formula; symmetry; system; functional; result
LaCuGa; Pnma; -; ML-DFT (r2SCAN); solar absorptance αs (opaque) 42.9 %
ZrCu4Al8Si; I4/mmm; -; ML-DFT (r2SCAN); volume-specific absorption cross-section σ_abs/V of a small sphere in H₂O (700–1350 nm) 5.23 μm²/μm³
AlGaSb (Al fraction 0.875)/Hg0.125Cd0.8125Mg0.0625S0.4375Se0.5625 heterostructure, (001) orientation, at the in-plane lattice constant of GaP0.25Sb0.75; -; -; ML-HSE06+SOC; predicted band gap of the first layer 1.20 eV
AlHfSe; P4/nmm; -; ML-DFT (r2SCAN); C13 56 GPa
Ag2ThI2Cl4; P2/c; Te_Cl; ML-r²SCAN+rVV10, against HSE06's band edges; deepest defect energy level (above the VBM or below the CBM, whichever is closer) 1.35 eV
Ag2Hg2SiSe3Te2; P2_1; -; ML-DFT (r2SCAN); Young's modulus (Y) 33.8 GPa
C11H11ITa2O2; P-1; -; ML-r²SCAN+rVV10; energy of the next conduction band above the lowest one 0.04 eV
CoNi2InB; Pmma; -; ML-DFT (r2SCAN); magnitude of the spin polarisation P at the Fermi energy 0.4 %
BaV2SiO8; P-3; at T = 300 K; ML-DFT (r2SCAN); heat-capacity-weighted anharmonic linewidth (% of frequency) 2.86
BaAgC; C2/m; -; ML-DFT (r2SCAN); reflectance at the dip 28.0 %
C10H10N2O8Se2Zn; P-1; -; ML-r²SCAN+rVV10; C12 16 GPa
La4Zr3Ni5Sn6C; I-42m; -; ML-DFT (r2SCAN); ε2^inter(3 eV) 13.9
AgGeAsSe3; R-3m; at 300 K; ML-r²SCAN+rVV10; CV 1.87 MJ/(m³ K)
TaNb4Ni4P4; I4/m; -; ML-DFT (r2SCAN); predicted fundamental gap including spin–orbit effects 0.00 eV
CoLaO4; I4_1md; -; ML-DFT (r2SCAN); magnetic polarization J 0.257 T
Ca3LaZn8Ag3Rh; P2; -; ML-DFT (r2SCAN); density of electronic states at εF 0.468 per eV per atom